At the ML-HSE06 + SOC level, Zn0.4375Mg0.5625Te/In0.125Al0.875As0.3125Sb0.6875 on In0.125Al0.875As(001) (remark: this method failed a lab check) shows a valence-band offset (Zn₀.₄₃₇₅Mg₀.₅₆₂₅Te minus In₀.₁₂₅Al₀.₈₇₅As₀.₃₁₂₅Sb₀.₆₈₇₅) of -0.65 eV.
According to ML-HSE06 + SOC, the junction between InAsSb (Sb content 6.25%) and AlGaAs (Al content 87.5%) on a (001) In₀.₉₃₇₅Al₀.₀₆₂₅As substrate (remark: this method failed a lab check) has a valence-band offset (InAs₀.₉₃₇₅Sb₀.₀₆₂₅ minus Al₀.₈₇₅Ga₀.₁₂₅As) of 0.26 eV.
At the ML-HSE06 + SOC level, the junction between GaAsSb (Sb content 50%) and ZnCdTe (Zn content 6.25%) on a (110) GaSb substrate (remark: this method failed a lab check) shows a valence-band offset (GaAs₀.₅Sb₀.₅ minus Zn₀.₀₆₂₅Cd₀.₉₃₇₅Te) of 0.30 eV.
According to ML-HSE06 + SOC, the junction between In₀.₂₅Ga₀.₇₅As₀.₀₆₂₅P₀.₉₃₇₅ and MgSSe (Se content 12.5%) on a (001) In₀.₂₅Al₀.₇₅As substrate (remark: this method failed a lab check) has a valence-band offset (In₀.₂₅Ga₀.₇₅As₀.₀₆₂₅P₀.₉₃₇₅ minus MgS₀.₈₇₅Se₀.₁₂₅) of 1.97 eV.
At the ML-HSE06 + SOC level, the junction between SiGe (Ge content 50%) and MgS₀.₈₇₅Se₀.₀₆₂₅Te₀.₀₆₂₅ on a (001) Si substrate (remark: this method failed a lab check) shows a valence-band offset (Si₀.₅Ge₀.₅ minus MgS₀.₈₇₅Se₀.₀₆₂₅Te₀.₀₆₂₅) of 1.86 eV.
At the ML-HSE06 + SOC level, the junction between AlGaAs (Al content 37.5%) and ZnSe on a (001) Si₀.₇₅Ge₀.₂₅ substrate (remark: this method failed a lab check) shows a valence-band offset (Al₀.₃₇₅Ga₀.₆₂₅As minus ZnSe) of 0.77 eV.
According to ML-HSE06 + SOC, the junction between AlGaP (Al content 56.25%) and AlGaP (Al content 37.5%) on a (001) AlP substrate (remark: this method failed a lab check) has a valence-band offset (Al₀.₅₆₂₅Ga₀.₄₃₇₅P minus Al₀.₃₇₅Ga₀.₆₂₅P) of -0.12 eV.
At the ML-HSE06 + SOC level, the junction between GaAsSb (Sb content 93.75%) and InAlSb (In content 6.25%) on a (001) GaAs₀.₁₂₅Sb₀.₈₇₅ substrate (remark: this method failed a lab check) shows a valence-band offset (GaAs₀.₀₆₂₅Sb₀.₉₃₇₅ minus In₀.₀₆₂₅Al₀.₉₃₇₅Sb) of 0.33 eV.
At the ML-HSE06 + SOC level, the junction between InGaAs (In content 37.5%) and Al₀.₂₅Ga₀.₇₅As₀.₈₇₅P₀.₁₂₅ on a (001) InP substrate (remark: this method failed a lab check) shows a valence-band offset (In₀.₃₇₅Ga₀.₆₂₅As minus Al₀.₂₅Ga₀.₇₅As₀.₈₇₅P₀.₁₂₅) of 0.03 eV.
According to ML-HSE06 + SOC, the junction between InAlSb (In content 87.5%) and InAlSb (In content 18.75%) on a (110) InP substrate (remark: this method failed a lab check) has a valence-band offset (In₀.₈₇₅Al₀.₁₂₅Sb minus In₀.₁₈₇₅Al₀.₈₁₂₅Sb) of 0.52 eV.
At the ML-HSE06 + SOC level, the junction between CdMgS (Cd content 31.25%) and SiGe (Ge content 96.875%) on a (001) GaAs substrate (remark: this method failed a lab check) shows a valence-band offset (Cd₀.₃₁₂₅Mg₀.₆₈₇₅S minus Si₀.₀₃₁₂₅Ge₀.₉₆₈₇₅) of -2.40 eV.
At the ML-HSE06 + SOC level, the junction between ZnO and InAlN (In content 31.25%) on a (101̄0) ZnO substrate (remark: this method failed a lab check) shows a valence-band offset (ZnO minus In₀.₃₁₂₅Al₀.₆₈₇₅N) of 0.13 eV.
At the ML-HSE06 + SOC level, the junction between In₀.₁₂₅Ga₀.₈₇₅As₀.₆₂₅P₀.₃₇₅ and SiGe (Ge content 84.375%) on a (001) AlAs₀.₉₃₇₅P₀.₀₆₂₅ substrate (remark: this method failed a lab check) shows a valence-band offset (In₀.₁₂₅Ga₀.₈₇₅As₀.₆₂₅P₀.₃₇₅ minus Si₀.₁₅₆₂₅Ge₀.₈₄₃₇₅) of -0.58 eV.
At the ML-HSE06 + SOC level, In0.6875Al0.3125Sb/In0.8125Al0.1875Sb on InSb(110) (remark: this method failed a lab check) shows a valence-band offset (In₀.₆₈₇₅Al₀.₃₁₂₅Sb minus In₀.₈₁₂₅Al₀.₁₈₇₅Sb) of -0.01 eV.
At the ML-HSE06 + SOC level, the junction between ZnMgSe (Zn content 93.75%) and GaAs on a (001) AlAs₀.₆₂₅P₀.₃₇₅ substrate (remark: this method failed a lab check) shows a valence-band offset (Zn₀.₉₃₇₅Mg₀.₀₆₂₅Se minus GaAs) of -0.97 eV.
At the ML-HSE06 + SOC level, Si0.75Ge0.25/Si0.9375Ge0.0625 on Si0.25Ge0.75(001) (remark: this method failed a lab check) shows a valence-band offset (Si₀.₇₅Ge₀.₂₅ minus Si₀.₉₃₇₅Ge₀.₀₆₂₅) of 0.08 eV.
According to ML-HSE06 + SOC, the junction between AlGaSb (Al content 62.5%) and In₀.₁₂₅Al₀.₈₁₂₅Ga₀.₀₆₂₅As on a (001) In₀.₅Ga₀.₅As substrate (remark: this method failed a lab check) has a valence-band offset (Al₀.₆₂₅Ga₀.₃₇₅Sb minus In₀.₁₂₅Al₀.₈₁₂₅Ga₀.₀₆₂₅As) of 1.00 eV.
At the ML-HSE06 + SOC level, InAs/Al0.25Ga0.75As0.375P0.625 on GaAs(110) (remark: this method failed a lab check) shows a valence-band offset (InAs minus Al₀.₂₅Ga₀.₇₅As₀.₃₇₅P₀.₆₂₅) of 0.76 eV.
According to ML-HSE06 + SOC, the junction between Si₀.₄₃₇₅Ge₀.₄₃₇₅Sn₀.₁₂₅ and SiGe (Ge content 18.75%) on a (110) Ge substrate (remark: this method failed a lab check) has a valence-band offset (Si₀.₄₃₇₅Ge₀.₄₃₇₅Sn₀.₁₂₅ minus Si₀.₈₁₂₅Ge₀.₁₈₇₅) of 0.32 eV.
According to ML-HSE06 + SOC, the junction between AlAs₀.₁₂₅P₀.₈₁₂₅Sb₀.₀₆₂₅ and AlGaAs (Al content 12.5%) on a (001) GaAs substrate (remark: this method failed a lab check) has a valence-band offset (AlAs₀.₁₂₅P₀.₈₁₂₅Sb₀.₀₆₂₅ minus Al₀.₁₂₅Ga₀.₈₇₅As) of -0.56 eV.
According to ML-HSE06 + SOC, the junction between InAsP (P content 68.75%) and In₀.₈₁₂₅Al₀.₀₆₂₅Ga₀.₁₂₅As on a (001) In₀.₂₅Al₀.₇₅As substrate (remark: this method failed a lab check) has a valence-band offset (InAs₀.₃₁₂₅P₀.₆₈₇₅ minus In₀.₈₁₂₅Al₀.₀₆₂₅Ga₀.₁₂₅As) of -0.30 eV.
According to ML-HSE06 + SOC, Hg0.1875Mg0.8125S/AlAs0.875P0.125 on GaAs(001) (remark: this method failed a lab check) has a valence-band offset (Hg₀.₁₈₇₅Mg₀.₈₁₂₅S minus AlAs₀.₈₇₅P₀.₁₂₅) of -1.49 eV.
According to ML-HSE06 + SOC, the junction between ZnO and InAlN (In content 37.5%) on a (0001) GaN substrate (remark: this method failed a lab check) has a valence-band offset (ZnO minus In₀.₃₇₅Al₀.₆₂₅N) of 0.06 eV.
At the ML-HSE06 + SOC level, the junction between SiGe (Ge content 87.5%) and Si₀.₆₈₇₅Ge₀.₂₈₁₂₅Sn₀.₀₃₁₂₅ on a (110) Ge substrate (remark: this method failed a lab check) shows a valence-band offset (Si₀.₁₂₅Ge₀.₈₇₅ minus Si₀.₆₈₇₅Ge₀.₂₈₁₂₅Sn₀.₀₃₁₂₅) of 0.30 eV.
According to ML-HSE06 + SOC, AlAs0.125Sb0.875/In0.9375Ga0.0625As0.9375Sb0.0625 on InAs0.875P0.125(001) (remark: this method failed a lab check) has a valence-band offset (AlAs₀.₁₂₅Sb₀.₈₇₅ minus In₀.₉₃₇₅Ga₀.₀₆₂₅As₀.₉₃₇₅Sb₀.₀₆₂₅) of 0.08 eV.
At the ML-HSE06 + SOC level, the junction between MgSSe (Se content 43.75%) and Cd₀.₁₂₅Mg₀.₈₇₅S₀.₅Se₀.₅ on a (001) ZnSe substrate (remark: this method failed a lab check) shows a valence-band offset (MgS₀.₅₆₂₅Se₀.₄₃₇₅ minus Cd₀.₁₂₅Mg₀.₈₇₅S₀.₅Se₀.₅) of -0.17 eV.
At the ML-HSE06 + SOC level, the junction between GaSb and InAlP (In content 37.5%) on a (001) GaAs substrate (remark: this method failed a lab check) shows a valence-band offset (GaSb minus In₀.₃₇₅Al₀.₆₂₅P) of 1.91 eV.
At the ML-HSE06 + SOC level, the junction between GaAs₀.₁₂₅P₀.₅Sb₀.₃₇₅ and InP on a (001) InP substrate (remark: this method failed a lab check) shows a valence-band offset (GaAs₀.₁₂₅P₀.₅Sb₀.₃₇₅ minus InP) of 0.72 eV.
At the ML-HSE06 + SOC level, the junction between Ge and AlAsSb (Sb content 62.5%) on a (001) Al₀.₆₂₅Ga₀.₃₇₅As₀.₁₈₇₅Sb₀.₈₁₂₅ substrate (remark: this method failed a lab check) shows a valence-band offset (Ge minus AlAs₀.₃₇₅Sb₀.₆₂₅) of 0.77 eV.
According to ML-HSE06 + SOC, the junction between GaP and GaP on a (001) GaP substrate (remark: this method failed a lab check) has a valence-band offset (first layer minus the second layer) of 0.00 eV.
At the ML-HSE06 + SOC level, the junction between InGaAs (In content 18.75%) and InGaP (In content 75%) on a (001) Hg₀.₁₈₇₅Zn₀.₈₁₂₅S substrate (remark: this method failed a lab check) shows a valence-band offset (In₀.₁₈₇₅Ga₀.₈₁₂₅As minus In₀.₇₅Ga₀.₂₅P) of 0.49 eV.
According to ML-HSE06 + SOC, the junction between SiGe (Ge content 87.5%) and In₀.₃₁₂₅Ga₀.₆₈₇₅As₀.₃₁₂₅P₀.₆₈₇₅ on a (001) Si₀.₁₅₆₂₅Ge₀.₈₄₃₇₅ substrate (remark: this method failed a lab check) has a valence-band offset (Si₀.₁₂₅Ge₀.₈₇₅ minus In₀.₃₁₂₅Ga₀.₆₈₇₅As₀.₃₁₂₅P₀.₆₈₇₅) of 0.69 eV.